Surrogate-model predictions

| Compound | Symmetry | Case | Functional | Remark | Result |
|---|---|---|---|---|---|
| baddeleyite-type HfO2 | - | Li atom at an interstitial site beside Si on the Hf site | ML-estimated HSE06 | shallow levels aren't counted | +1/0 thermodynamic level below the CBM 1.17 eV |
| 4H-SiC | P63mc | As_C substitution paired with a S atom occupying a C site | ML-estimated HSE06 | - | binding energy (positive if they attract) (As_C(+1) + S_C(+1) → As_C–S_C(+2)) -0.47 eV |